Output of a DFT surrogate for possibly hypothetical materials (not first-principles results)

ML-r²SCAN+rVV10 gives a-La0.67Zr0.33O1.01N0.43 (remark: a learned potential made the glass) a formation energy per atom (E_form) of -3.03 eV per atom.
ML-r2SCAN gives a-ZrO2 with a Mg3W metal gate (remark: a learned potential made the glass) a work of separation with slabs frozen at the interface geometry of 2.07 J m⁻².
an ML model of a dielectric-dependent hybrid with spin–orbit coupling predicts that the junction between SrSnO3 and AgSbO3 grown on Sr0.5Pb0.5ZrO3(001) (remark: this method failed a lab check) has a conduction band offset of AgSbO3 with respect to SrSnO3 of -1.92 eV.
ML-HSE06 with spin–orbit coupling predicts that InAs/GaAs on InP(001) (remark: this method failed a lab check) has a valence band offset of InAs with respect to GaAs of -0.01 eV.
ML-HSE06 gives CaNb2O6 (space group R3m) a predicted energy gap of 4.50 eV.
ML-r2SCAN predicts that Ti7V3In2Au6C6 (space group P3m1) has a ΔE_f of -0.67 eV per atom.
ML-r2SCAN predicts that TiNiZn3 (space group Pm-3m) has an intraband plasma frequency of 2.86 eV.
ML-r²SCAN with hybrid band edges predicts that amorphous Ta1O1.82N0.45 on monolayer MoS2 (remark: a learned potential made the glass; this method failed a lab check) has a conduction band offset (Ta1O1.82N0.45 minus MoS2) of 0.82 eV.
ML-r2SCAN predicts that a-HfO2 with a crystalline Hf3TiN4 metal gate, with 4.5 O/nm² at the interface (remark: a learned potential made the glass) has a work of separation with slabs frozen at the interface geometry of 5.34 J m⁻².
ML-r²SCAN+rVV10 predicts that the KCoO3 (10-12) surface (space group P6_3/mmc) has a surface energy per unit area of 0.76 J m⁻².
ML-RPBE gives the Fe2Ga3 (0001) surface (space group R-3m) a DFT-RPBE adsorption energy E_ads of H of -0.36 eV.
ML-r2SCAN gives the (110) surface of BaSc2ZnO5 (space group I4) an ionization potential of 4.72 eV.
ML-r²SCAN with HSE06's shift predicts that amorphous Zr56Hf19Y18Ba7 oxide (remark: a learned potential made the glass; this method failed a lab check) has a predicted optical band gap (Tauc) of 5.24 eV.
ML-r2SCAN predicts that KBaRuH6 (space group I-4m2) has a ΔE_f of -0.41 eV per atom.
ML-r²SCAN+rVV10 gives monolayer WSi2N4 on ZrSiS an unrelaxed interfacial cleavage energy of 0.32 J m⁻².
ML-r²SCAN, quasi-harmonic to first order gives LaMg3ScGe3 (space group P4_32_12) a mean linear thermal expansion coefficient at 300 K from r2SCAN of 13.9 10⁻⁶/K.
an ML model of the study of a defect (r²SCAN, against HSE06's band edges) predicts that Mn on Ti's site in TiGeO4 (space group Cmmm) (remark: further charges may be stable) has an E_f(defect) at E_F = (E_V + E_C)/2 for the most favorable chemical potentials of -0.03 eV.
ML-HSEsol gives Tb2ZnS4 (space group Pnma) (remark: without LO-TO splitting) a top zone-centre optical mode of 372 cm⁻¹.
ML-r2SCAN gives Ti2VGe6 (space group C222) a ΔE_f of -0.32 eV per atom.
ML-r2SCAN gives O3NC (space group R-3c) a ΔE_f of -0.48 eV per atom.
ML-r²SCAN+rVV10 predicts that Al(001) on a lithium niobate-structured LiTaO3(11−20) substrate (remark: this method failed a lab check) has a work of separation (WoS) of 1.26 J m⁻².
ML-HSE06 gives the C3H4N4O2 (2 0 -1) surface (space group P2_1/c) (from the bulk band edges) an ionization potential of 7.51 eV.
ML-r²SCAN with HSE06 band edges predicts that WB2 deposited on BP(001) (remark: this method failed a lab check) has an E_c − E_F at the interface of 1.14 eV.
ML-r²SCAN+rVV10 gives Fe(110) on a paratellurite-structured TeO2(101) substrate (remark: this method failed a lab check) a work of separation (WoS) of 2.05 J m⁻².